| crystal | space group | system | method | remark | result |
|---|---|---|---|---|---|
| Zn2Sn2SbP3 | C2, monoclinic | Al on the Sn site (Al(Sn)) | an ML model of the study of a defect (r²SCAN+rVV10, against HSE06's band edges) | further charges may be stable | defect formation enthalpy at mid-gap EF under the growth conditions most favourable to the defect 0.2 eV |
| Cu2MgSiS4 | I-42m | Mn on Mg's site, in the growth that favours it most | ML-r²SCAN+rVV10 with HSE06 band edges | further charges may be stable | formation energy (EF = Eg/2) -0.2 eV |
| copper niobium oxide (CuNb3O8) | P2_1/c, monoclinic | Ru on the O site (Ru(O)), growth conditions giving the lowest defect formation energy | ML-r²SCAN with HSE06 band edges | further charges may be stable | formation energy (EF = Eg/2) 5.6 eV |
| ordered Sn0.75Ge0.25Te | R3m, rhombohedral | interstitial H (H(i)) | an ML model of the study of a defect (r²SCAN+rVV10, against HSE06's band edges) | further charges may be stable | defect formation enthalpy at mid-gap EF under the growth conditions most favourable to the defect 1.5 eV |